Predictions of a model fitted to DFT for known or invented materials.

triclinic Ba3Bi2Ge3O14 (P-1, #2) was studied in ML-r2SCAN, where its predicted band gap equals 1.50 eV.

Within ML-r2SCAN+rVV10, non-crystalline Sn0.79Ta0.21Ox (remark: a learned potential made the glass) is found to have a formation energy E_f of -2.02 eV per atom.

monoclinic Pt2AuZn6 (C2/m, #12) was studied in ML-r2SCAN, where its plasma frequency equals 6.69 eV.

Within ML-r2SCAN, the (013) face of orthorhombic SrZn2Al5 (Immm, #71) is found to have a work function of 3.82 eV.